Calculated results with some random noise added

According to approximate DFT-HSE06, a F_O center in baddeleyite-type hafnium dioxide has a charge-state transition level (1+/0) referenced to the VBM of 5.16 eV.